However they are worded, all statements below give machine-learned estimates of the named method's results, not calculations or measurements. Some random noise has been added.

Property: defect-defect binding energy; system: Ge containing the Ni_Ge substitutional defect and the S_Ge substitutional defect as nearest neighbours (remark: all defects neutral); surrogate HSE06 value: 1.95 eV.
[surrogate HSE06] The total complex binding energy (summed formation energies of the neutral constituents minus that of the neutral cluster) for a vacancy with two Zn and one Mg on neighbouring lattice sites in Ge (Fd-3m) is about 3.23 eV.
Evaluating the relaxed interfacial work of separation for the W(110)/MnP-type PtSi(111) boundary decorated with H impurities at 1.1e15 cm⁻² (remark: this method has passed no lab check, and failed one on pairs that react) with surrogate r2SCAN+rVV10 gives about 2.1 J/m2.
For a system consisting of a defect pair in SiGe with an extra Na atom between lattice sites next to one La atom in place of a host Ge atom, the surrogate HSE06 association energy (energy released on pairing, with all species neutral) is about 1.84 eV.
The solute segregation energy (energy with the dopant at its preferred interface site less that with it in the semiconductor) for a single Ga atom replacing Ge at the interface of ZrSi on Ge(001) (remark: an idealized interface), according to surrogate r2SCAN, is -0.8 eV.
When W(110) on Pd2Si(0001) (Fe2P structure) with N at a coverage of 1/3 ML trapped beneath the film (remark: not checked against measurements) is treated with surrogate r2SCAN, the relaxed work of separation is about 2.1 J/m².
Property: relaxed separation energy per unit area; system: the interface between Rh(111) and ZnO(10-10) (wurtzite structure) containing 3.0e14 N atoms per square centimetre (remark: this method failed a lab check: a work of adhesion's change between two substrates); surrogate r2SCAN+rVV10 value: 1.46 J/m2.
The surrogate r2SCAN value of the segregation energy (dopant energy at the best interface site minus that inside the semiconductor) for the C interstitial where PtIn2 meets Ge(001) (remark: an idealized interface) is -1.6 eV.
According to surrogate r2SCAN, the relaxed work of separation (impurity left on the energetically preferred surface) for TiAl(101) in contact with CaZrO3(001) (orthorhombic perovskite structure) across an interface containing 2.2e14 atoms/cm² of F (remark: not checked against measurements) equals 1.4 J/m².
In the case of one Zn atom in place of a host Ge atom and one Au atom in an interstitial position in adjacent positions in the germanium lattice, the neutral-state binding energy from surrogate HSE06 is about 1.3 eV.
In this work, the relaxed separation work for tetragonal zirconia-type ZrO2(001) covered first with F at 2.9 atoms per nm² and then with In(101) (remark: not checked against measurements) at the surrogate r2SCAN level is 0.8 J/m2.
The surrogate HSE06 value of the pair stabilization energy (energy saved by combining two neutral defects into a neutral complex) for the Ti-on-Si substitution as a nearest neighbour of the Zr_Si substitutional defect in Si is 2.5 eV.
Result for the 1NN complex of the Ba-on-Mo substitution with Li substituting for Mo in bulk 2H-MoS2, surrogate HSE06 level, pair stabilization energy (energy saved by combining two neutral defects into a neutral complex): 1.4 eV.
For the Sn-on-Ge substitution at the junction of Sr5Ge3 and Ge(110) (remark: an idealized interface), the surrogate r2SCAN interface segregation energy is -0.5 eV.
The value we adopt for the surrogate HSE06 binding energy of As substituting for Si in the first coordination shell of H on the O sublattice in SiO2 (remark: all defects neutral) is about 4.96 eV.
The surrogate HSE06 value of the binding energy (separated minus paired, all defects neutral) for the 1NN complex of Bi on the Ge sublattice with one Br atom in place of a host Ge atom in SiGe, ordered as zinc blende (the real alloy is random) is 0.7 eV.
Surrogate HSE06 defect-defect binding energy for H substituting for Ge next to a single Mo interstitial in germanium (remark: all defects neutral): about 2.56 eV.
If surrogate HSE06 is used for a complex of one O atom in an interstitial position and Ag at an interstitial site at nearest-neighbour separation in zinc-blende ZnSe, the resulting pair binding energy (energy of the isolated neutral defects minus that of the neutral pair) is about 1.7 eV.
